# Values estimated by a neural network for real and hypothetical materials (not calculations)

Formula	Space group	System	Method	Remark	Result
Ag2Al2Te3S	C2, monoclinic	N on the Te site	ML-HSE06	further charges may be stable	transition level above valence band (0/-1) 0.05 eV
MgGeN2 (100) deposited on CsS (011)	-	-	ML-r2SCAN+rVV10 with HSE06 band edges	-	valence offset (film less substrate) -1.10 eV